Surrogate-model predictions for materials that may not exist:

When TaMn3 (P-6m2) is calculated with ML-DFT (r2SCAN), the elastic constant (C13) is 44 GPa.
When LaFe2Ga2 (I4/mmm) is calculated with ML-DFT (r2SCAN), the elastic constant (C13) is 65 GPa.
When Se5H3NOS (P21/c) is calculated with ML-r²SCAN+rVV10, the elastic constant (C13) is 9 GPa.
When Sr3Rh2Si4 (C2/m) is calculated with ML-DFT (r2SCAN), the elastic constant (C13) is 33 GPa.
When Ti5Te2 (I4/mmm) is calculated with ML-r²SCAN+rVV10, the elastic constant (C13) is 32 GPa.
We ran ML-DFT (r2SCAN) on Sr2IrCuGe4 (Amm2) and found that its elastic constant (C13) is 53 GPa.
When Rb2LiSbS4 (P-1) is calculated with ML-r²SCAN+rVV10, the elastic constant (C13) is 13 GPa.
When CuZrTaS5 (Cmc2_1) is calculated with ML-DFT (r2SCAN), the elastic constant (C13) is 20 GPa.